crystal, method, remark, interlayer separation energy [J/m²]
Nb₂SiTe₄ in bilayer form, ML-r²SCAN+rVV10, this method failed a lab check, 0.33
bilayer ThTe2, ML-r²SCAN+rVV10, this method failed a lab check, 0.26
bilayer CoPtTe4, ML-r²SCAN+rVV10, this method failed a lab check, 0.72
KC₂H₃O₃ in bilayer form, ML-r²SCAN+rVV10, this method failed a lab check, 0.22
bilayer TaFe2Te3, ML-r²SCAN+rVV10, this method failed a lab check, 0.34
NbRuS₄ in bilayer form, ML-r²SCAN+rVV10, this method failed a lab check, 0.37
bilayer bismuth, ML-r²SCAN+rVV10, this method failed a lab check, 0.37
bilayer WS2, ML-r²SCAN+rVV10, this method failed a lab check, 0.34
TaFe₂S₂ in bilayer form, ML-r²SCAN+rVV10, this method failed a lab check, 0.36
GePO₃F in bilayer form, ML-r²SCAN+rVV10, this method failed a lab check, 0.28
La₂PI₂ in bilayer form, ML-r²SCAN+rVV10, this method failed a lab check, 0.21
MoI₄ in bilayer form, ML-r²SCAN+rVV10, this method failed a lab check, 0.23
bilayer PbBi2Te4, ML-r²SCAN+rVV10, this method failed a lab check, 0.31
bilayer Ti2AsS2, ML-r²SCAN+rVV10, this method failed a lab check, 0.37
Ta₂AgSe₄ in bilayer form, ML-r²SCAN+rVV10, this method failed a lab check, 0.40
InSe in bilayer form, ML-r²SCAN+rVV10, this method failed a lab check, 0.24